Crystal, Space group, Theory, Result
BaCaSc₄Te₄O₄, "Fd3̄m, #227", ML-hybrid DFT (HSE06), electronic permittivity 6.9
Ga₂PdWO₇, "Pbam, #55", ML-hybrid DFT (HSE06), electronic permittivity 4.8
CaCd₇GeSe₇O₃₂, "Amm2, #38", "ML-HSE06, on the structure from r²SCAN", electronic permittivity 3.0
CsCoO2, I-42d, ML-r²SCAN+U and HSE06, electronic permittivity 4.4
GaGe₃N₅, "C2/m, #12", ML-hybrid DFT (HSE06), electronic permittivity 5.1
CuSm₂ZnO₅, "I4/mcm, #140", ML-DFT (r2SCAN), electronic permittivity by r2SCAN 5.1
La₃AsO₇, "Cmcm, #63", ML-DFT (r2SCAN), electronic permittivity 4.3
Pr₄Si₂O₇Se₃, "C2/c, #15", "ML-HSE06, on the structure from r²SCAN", electronic permittivity 4.9
KHg₃O₂, "P3̄m1, #164", ML-hybrid DFT (HSE06), electronic permittivity 5.1
C₈H₆N₄O₂, "P2₁/c, #14", ML-DFT (r2SCAN), electronic permittivity by r2SCAN 3.2
GdMo₅O₈, "P2₁/c, #14", "ML-HSE06, on the structure from r²SCAN+U+rVV10", electronic permittivity 7.9
Zn₄TeS₃, "P4̄3m, #215", ML-r²SCAN and r²SCAN+rVV10, electronic permittivity 6.1
Sr₁₆Sn₇GeS₃₂, "P1, #1", ML-DFT (r2SCAN), electronic permittivity by r2SCAN 4.9
Be₄SSe₃, "Pmn2₁, #31", ML-DFT (r2SCAN), electronic permittivity by r2SCAN 5.4
Cs₃RbSe₂O₇, "I4₁/a, #88", ML-hybrid DFT (HSE06), electronic permittivity 2.5
CaNb₂O₃(AsO₄)₂, "C2/c, #15", ML-DFT (r2SCAN), electronic permittivity 4.0
Ruddlesden–Popper NaNdTiO₄, "P4/nmm, #129", ML-DFT (r2SCAN), electronic permittivity 4.2
Mg₃Hg₃Te₄Se₂, "Immm, #71", ML-DFT (r2SCAN), electronic permittivity by r2SCAN 8
Sr2Ba3Te5, Immm, ML-hybrid DFT (HSE06), electronic permittivity 5.3
Al₄Sb₃P, "I4̄2m, #121", ML-hybrid DFT (HSE06), electronic permittivity 9
SnTi₂O₆, "P4̄, #81", ML-B3LYP, electronic permittivity 5.0
CeGeO4, I41/amd, ML-DFT (r2SCAN), electronic permittivity by r2SCAN 5.2
ZnCo3CrO8, Cm, ML-hybrid DFT (HSE06), electronic permittivity 6.9
Ra₃(PO₄)₂, "R3̄m, #166", ML-DFT (r2SCAN), electronic permittivity by r2SCAN 3.1